Compound; Symmetry; Case; Functional; Remark; Result
Si0.47Y0.46Sn0.07O0.922N0.565 glass; -; -; ML-r²SCAN+rVV10; a learned potential made the glass; mass per unit volume 4.32 g/cm3
Sr3ZnCoO6; P-1; -; ML-r²SCAN+U; -; electron band mass 15.8 m0
NbGa3/Ge(110); -; -; ML-r²SCAN; -; interface energy 1.07 J/m^2
NaY7Mg7Sc7Pb7; R-3m; -; ML-r²SCAN; -; ωp 1.87 eV
single-layer ZrSe2/TaSe2; -; -; ML-r²SCAN+rVV10; -; work of adhesion W_adh for rigid separation 0.26 J/m^2
AgYTe2; P-3m1; tellurium self-interstitial (Te_i); ML-r²SCAN with HSE06 band edges; further charges may be stable; (+/0) level relative to the valence band maximum 0.13 eV
BaLaAsO6; Pmmm; -; ML-HSE06; -; estimated bandgap 3.73 eV
SrCN2; I-42d; interstitial N; ML-r²SCAN with HSE06 band edges; further charges may be stable; (+/0) level relative to the valence band maximum 1.40 eV